Estimated by a model fitted to DFT

According to ML-predicted r²SCAN+rVV10, hexagonal Mg(10-10) on an orthorhombic Rb2PtS2(013) substrate (remark: this method failed a lab check: work of separation) has an interface separation energy of 0.78 J/m^2.
At the ML-predicted r²SCAN+rVV10 level, cementite-type Cr3C(011) on a pyroxene-type BiGaO3(001) substrate (remark: this method failed a lab check: work of separation) shows an interface separation energy of 2.52 J/m^2.
According to ML-predicted r²SCAN+rVV10, Al(001)/O-terminated PdCoO2(0001) (delafossite type) (remark: this method has passed no lab check, and failed one on pairs that react) has a work of interfacial separation per unit area of 4.39 J/m^2.
According to ML-predicted r²SCAN+rVV10, MAX-phase Ti2GaN(0001) on a hexagonal Nb5N6(0001) substrate has an interface separation energy of 2.3 J/m^2.
At the ML-predicted r²SCAN+rVV10 level, 3C-Ag(110) on a cubic Co3O4(110) substrate (remark: this method failed a lab check: work of separation) shows an interface separation energy of 1.66 J/m^2.
At the ML-predicted r²SCAN+rVV10 level, B35 CoSn(10-10) on a TiSi2(111) [Fddd] substrate shows an interface separation energy of 2.78 J/m^2.
At the ML-predicted r²SCAN+rVV10 level, tetragonal Ga2AsP(001) [zincblende (100)] on a defect chalcopyrite ZnIn2Se4(100) substrate shows an interface separation energy of 0.62 J/m^2.
According to ML-predicted r²SCAN+rVV10, I-42m Cu2WS4(001) on P4/nmm TmOI(001) has an interface separation energy of 0.25 J/m^2.
According to ML-predicted r²SCAN+rVV10, triclinic HfZrO4(001) [baddeleyite (001)] on an orthorhombic Cd2GeAs4(001) substrate has an interface separation energy of 0.7 J/m^2.
According to ML-predicted r²SCAN+rVV10, P4/mmm Sr2Nb5O9(001) on I4/mcm Ba3TiS5(001) (remark: this method failed a lab check: work of separation) has an interface separation energy of 0.87 J/m^2.
At the ML-predicted r²SCAN+rVV10 level, hexagonal Ta3AlC2(0001) on a zircon-type NbBO4(100) substrate (remark: this method failed a lab check: work of separation) shows an interface separation energy of 2.63 J/m^2.
According to ML-predicted r²SCAN+rVV10, face-centered cubic Au(111) on a hexagonal Ta4AlC3(0001) substrate has an interface separation energy of 3.92 J/m^2.
According to ML-predicted r²SCAN+rVV10, orthorhombic CaH2(100) on a tetragonal HgCdTe2(100) [zincblende (110)] substrate has an interface separation energy of 0.65 J/m^2.
At the ML-predicted r²SCAN+rVV10 level, P-6m2 NbN(10-11) on P21/m PbTi3O7(001) (remark: this method failed a lab check: work of separation) shows an interface separation energy of 2.84 J/m^2.
According to ML-predicted r²SCAN+rVV10, Pm-3m ZrRh3(110) on Pm-3m FeCo(110) has an interface separation energy of 4.4 J/m^2.
At the ML-predicted r²SCAN+rVV10 level, Fm-3m Cu(111) on Pm-3m HoTl(100) shows an interface separation energy of 2.84 J/m^2.
According to ML-predicted r²SCAN+rVV10, trigonal Sc2C(10-10) on a bct In(110) substrate has an interface separation energy of 2.45 J/m^2.
According to ML-predicted r²SCAN+rVV10, cubic SrZrO3(110) on a trigonal BaMg2Bi2(0001) substrate has an interface separation energy of 1.07 J/m^2.
At the ML-predicted r²SCAN+rVV10 level, hexagonal Nb3S4(11-20) on a hexagonal Re(10-10) substrate shows an interface separation energy of 2.5 J/m^2.
According to ML-predicted r²SCAN+rVV10, NiAs-type RhTe(10-10) on an orthorhombic BaB2Se6(001) substrate (remark: this method failed a lab check: work of separation) has an interface separation energy of 0.29 J/m^2.
According to ML-predicted r²SCAN+rVV10, orthorhombic Nb2C(100) on a cubic TiC(100) substrate has an interface separation energy of 3.24 J/m^2.
At the ML-predicted r²SCAN+rVV10 level, orthorhombic HfSi(210) on a monoclinic Ta2Te3(20-1) substrate shows an interface separation energy of 0.73 J/m^2.
According to ML-predicted r²SCAN+rVV10, cubic Ca(110) on an orthorhombic YGe3(021) substrate has an interface separation energy of 2.01 J/m^2.
At the ML-predicted r²SCAN+rVV10 level, CaCu5-type ThIr5(11-21) on an orthorhombic Nb2B3(010) substrate shows an interface separation energy of 4.98 J/m^2.
According to ML-predicted r²SCAN+rVV10, Im-3m Mo(100) on Cmcm TaB(001) has an interface separation energy of 5.69 J/m^2.
At the ML-predicted r²SCAN+rVV10 level, C2/c SrGa4O7(100) on P63/mmc BaNiO3(10-10) shows an interface separation energy of 1.24 J/m^2.
At the ML-predicted r²SCAN+rVV10 level, hexagonal CuS(0001) on a calcium ferrite-type SrIn2O4(100) substrate (remark: this method failed a lab check: work of separation) shows an interface separation energy of 1.18 J/m^2.
At the ML-predicted r²SCAN+rVV10 level, stannite-type Cu2CdGeTe4(110) on a tetragonal BaMoO4(101) substrate shows an interface separation energy of 0.36 J/m^2.
At the ML-predicted r²SCAN+rVV10 level, hexagonal TaS2(0001) on an orthorhombic NiSi(111) substrate shows an interface separation energy of 1.71 J/m^2.
According to ML-predicted r²SCAN+rVV10, Pm-3n Nb3Te(110) on R-3c LaAlO3(10-14) (remark: this method failed a lab check: work of separation) has an interface separation energy of 2.29 J/m^2.
At the ML-predicted r²SCAN+rVV10 level, P6/mmm LaCu2(10-11) on I41/a BaAu2O4(100) (remark: this method failed a lab check: work of separation) shows an interface separation energy of 4.05 J/m^2.
At the ML-predicted r²SCAN+rVV10 level, orthorhombic Ru2Si(100) on a cubic HfB12(110) substrate shows an interface separation energy of 5.39 J/m^2.